Estimated by a model fitted to DFT

* tetragonal SrTiO3, nearest-neighbour pair of As substituting for Sr and a single Zn atom replacing Ti: ML-HSE06 energy released by the reaction As_Sr(0) + Zn_Ti(-2) → As_Sr–Zn_Ti(-2) 0.16 eV